Estimated by a model fitted to DFT

estimated HSE06 predicts that the 1NN complex of Ge on the Si sublattice with Ag on the Si sublattice in silicon (remark: shallow levels aren't counted) has a ε(0/-1) − E_V of 0.79 eV.
ML-predicted HSE06 gives Ba on Hf's site next to Sr on Hf's site in monoclinic HfO2 (remark: shallow levels aren't counted) a transition level for 0/-2 relative to the VBM of 1.55 eV.